- beryllium telluride (001) contacted by ScNi: ML-r2SCAN with HSE06 band edges (remark: this method failed a lab check) electron barrier 1.4 eV
- amorphous GeSiSe (atomic ratio Ge:Si:Se = 11:16:73): ML-r2SCAN+D3 (remark: a learned potential made the glass) formation energy -0.2 eV/atom